Surrogate-model predictions

Crystal & Method & Remark & Result \\
\hline
face-centered cubic Pt(110) with a fcc Cu(110) overlayer & estimated r2SCAN+rVV10 & - & work of separation per unit area 4.03 J m⁻² \\
cubic FeSi(110) with a MgCu2-type HfMo$_{2}$(110) overlayer & estimated r2SCAN+rVV10 & this method failed a lab check: work of separation & work of separation per unit area 4.82 J m⁻² \\
orthorhombic SrCO$_{3}$(101) with a tetragonal TiGa$_{3}$(001) overlayer & estimated r2SCAN+rVV10 & this method failed a lab check: work of separation & work of separation per unit area 0.68 J m⁻² \\
interface between RuAl(110) and WSi-terminated W$_{5}$Si$_{3}$(110) & estimated r2SCAN+rVV10 & this method has passed no lab check, and failed one on pairs that react & interface separation energy 4.78 J m⁻² \\
interface between AgMg(110) and CaMoO$_{4}$(112) & estimated r2SCAN+rVV10 & this method failed a lab check: a work of adhesion's change between two substrates & interface separation energy 0.79 J m⁻² \\
hexagonal BN(0001) with a monoclinic MgGeO$_{3}$(110) overlayer & estimated r2SCAN+rVV10 & - & work of separation per unit area 0.31 J m⁻² \\
hexagonal Hf$_{5}$Ge$_{3}$(10$\bar{1}$1) with a MAX-phase Zr$_{2}$InN(10$\bar{1}$0) overlayer & estimated r2SCAN+rVV10 & - & work of separation per unit area 1.87 J m⁻² \\
anti-ThCr2Si2-type Gd$_{2}$BiO$_{2}$(103) with a cubic LaZn(110) overlayer & estimated r2SCAN+rVV10 & - & work of separation per unit area 1.68 J m⁻² \\
orthorhombic Pd$_{3}$Te$_{2}$(010) with a body-centered cubic W(111) overlayer & estimated r2SCAN+rVV10 & - & work of separation per unit area 3.64 J m⁻² \\
cubic TiC(100) with a tetragonal CoGa$_{3}$(100) overlayer & estimated r2SCAN+rVV10 & - & work of separation per unit area 2.37 J m⁻² \\
hexagonal YCuO$_{2}$(11$\bar{2}$2) with a tetragonal TiAl(001) overlayer & estimated r2SCAN+rVV10 & this method failed a lab check: work of separation & work of separation per unit area 2.83 J m⁻² \\
tetragonal InGaSb$_{2}$(001) [zincblende (100)] with a fcc Cu(110) overlayer & estimated r2SCAN+rVV10 & this method failed a lab check: work of separation & work of separation per unit area 1.69 J m⁻² \\
loellingite FeAs$_{2}$(010) with an orthorhombic PdS$_{2}$(001) overlayer & estimated r2SCAN+rVV10 & - & work of separation per unit area 0.49 J m⁻² \\
orthorhombic perovskite YScO$_{3}$(100) with a hexagonal Mg(0001) overlayer & estimated r2SCAN+rVV10 & this method failed a lab check: work of separation & work of separation per unit area 1.08 J m⁻² \\
Pbam Bi2Al4O9(100) on Fm-3m NaCl(110) & estimated r2SCAN+rVV10 & - & work of separation per unit area 0.53 J m⁻² \\
monoclinic La$_{2}$Si$_{2}$O$_{7}$(001) with a hexagonal Ti(10$\bar{1}$0) overlayer & estimated r2SCAN+rVV10 & this method failed a lab check: work of separation & work of separation per unit area 1.76 J m⁻² \\
I-4 BAsO4(100) on Pnnm CaBr2(100) & estimated r2SCAN+rVV10 & - & work of separation per unit area 0.67 J m⁻² \\
Pm-3m HfRu(110) on I4/mmm NbGa3(101) & estimated r2SCAN+rVV10 & - & work of separation per unit area 3.78 J m⁻² \\
orthorhombic CrB(021) with a monoclinic Nb$_{2}$Se(100) overlayer & estimated r2SCAN+rVV10 & - & work of separation per unit area 3.49 J m⁻² \\
monoclinic YTaO$_{4}$(001) with a hexagonal Hf$_{5}$Si$_{3}$(10$\bar{1}$0) overlayer & estimated r2SCAN+rVV10 & this method failed a lab check: work of separation & work of separation per unit area 2.24 J m⁻² \\
Pm-3m YbIn(100) on Pnma NdBO3(100) & estimated r2SCAN+rVV10 & this method failed a lab check: work of separation & work of separation per unit area 1.56 J m⁻² \\
tetragonal MoSi$_{2}$(110) with a tetragonal Zr$_{2}$Ni(110) overlayer & estimated r2SCAN+rVV10 & - & work of separation per unit area 3.83 J m⁻² \\
R-3 BaSnF6(10-10) on Cmce Bi2TeO6(010) & estimated r2SCAN+rVV10 & - & work of separation per unit area 0.77 J m⁻² \\
Fd-3m YRh2(100) on R-3 SbI3(10-11) & estimated r2SCAN+rVV10 & this method failed a lab check: work of separation & work of separation per unit area 2.18 J m⁻² \\
cubic ZrOS(100) with an orthorhombic PdSe$_{2}$(001) overlayer & estimated r2SCAN+rVV10 & - & work of separation per unit area 0.87 J m⁻² \\
orthorhombic CrB(111) with an orthorhombic NiSi(001) overlayer & estimated r2SCAN+rVV10 & - & work of separation per unit area 3.72 J m⁻² \\
rhombohedral RbSmO$_{2}$(10$\bar{1}$4) with an orthorhombic Ru$_{2}$Si(010) overlayer & estimated r2SCAN+rVV10 & this method failed a lab check: work of separation & work of separation per unit area 1.13 J m⁻² \\
cubic LaRh$_{2}$(110) with a tetragonal FePt(100) overlayer & estimated r2SCAN+rVV10 & - & work of separation per unit area 4.21 J m⁻² \\
orthorhombic Ca$_{3}$VN$_{3}$(100) with a monoclinic NbSe$_{3}$(001) overlayer & estimated r2SCAN+rVV10 & this method failed a lab check: work of separation & work of separation per unit area 1.13 J m⁻² \\
monoclinic ZrO$_{2}$(11$\bar{1}$) with a ζ-Fe2N-type V$_{2}$C(111) overlayer & estimated r2SCAN+rVV10 & this method failed a lab check: work of separation & work of separation per unit area 2.79 J m⁻² \\
cubic LaZn(100) with a tetragonal Ti$_{2}$N(110) overlayer & estimated r2SCAN+rVV10 & - & work of separation per unit area 2.91 J m⁻² \\
P21/m ZrTe3(001) on P-3m1 TiS2(0001) & estimated r2SCAN+rVV10 & this method failed a lab check: work of separation & work of separation per unit area 0.3 J m⁻² \\